Estimates from a network trained on simulations for real and hypothetical materials (not calculations):

At the ML-r2SCAN+rVV10 level, the TiS$_{2}$/1L-MoSSe (Se side down) contact shows a unrelaxed work of separation of 0.3 J/m². At the ML-r2SCAN+rVV10 level, the Ta (111)/1L-ZrSe$_{2}$ contact shows a unrelaxed work of separation of 2.2 J/m².